## interface of In0.6875Ga0.3125As0.5625P0.4375 with In0.875Al0.125As0.1875P0.8125, coherently strained to (001)-oriented GaAs
ML-HSE06 with spin–orbit coupling results
remark: this method failed a lab check
VBO (first layer − the second layer): 0.26 eV

## InAs/CdSe on InP(001)
ML-HSE06 with spin–orbit coupling results
remark: this method failed a lab check
VBO (first layer − the second layer): 0.84 eV